These calculated values have been blurred a little, so none is exact.

Here the E_seg (relative to bulk GaAs) for Mg substituting for Al or Ga at the Al0.25Ga0.75As/GaAs(001) interface (1.56×10¹⁴ per cm²) is given by approximate DFT-r2SCAN as about -0.1 eV.
Result for SmRh(100)/ScN(100) (remark: this method failed a lab check: a barrier's change between two metals on one substrate; 4f levels left out), approximate r²SCAN+rVV10 with HSE06 band edges level, p-type Schottky barrier height: 0.6 eV.
We consider Mn migration by the interstitial mechanism in ZrSiO4 (I41/amd, zircon-type, charge 0, unpaired electrons: 3), for which the approximate DFT-r2SCAN [0 0 1] migration barrier is about 0.73 eV.
Modelling substitutional S adjacent to a vacancy in diamond-cubic germanium with approximate DFT-HSE06, one finds that the trap depth E_c − E_t (+1/0) is 0.43 eV.
Within approximate DFT-HSE06, the E_bind (neutral defects, energy released on pairing) for a Cl atom occupying an O lattice site adjacent to a Zn monovacancy in wurtzite zinc oxide (#186) comes to about 3.81 eV.
The approximate r²SCAN with HSE06 band edges prediction for the n-type Schottky barrier height of ZnS(110) contacted by Nb (remark: this method failed a lab check: a barrier's change between two contacts on one III–V crystal; this method failed a lab check: a barrier's change between two nitrides or other such compounds on Si or Ge) is about 1.34 eV.
For reference, the approximate DFT-r2SCAN E_bind ((Cl_Te–V_Cd)^-1 from Cl_Te^+1 + V_Cd^-2, energy released on pairing) for Cl on Te's site next to a vacancy of Cd in zinc-blende CdTe (F-43m) is 0.87 eV.
Estimated trap depth E_c − E_t (0/-2) for interstitial H adjacent to interstitial N in monoclinic hafnium oxide (#14) (remark: H_i–N_i(-2) can rearrange into a lower defect; the host may rearrange around H_i–N_i(-2); H_i–N_i can rearrange into a lower defect) (approximate DFT-HSE06): 2.4 eV.
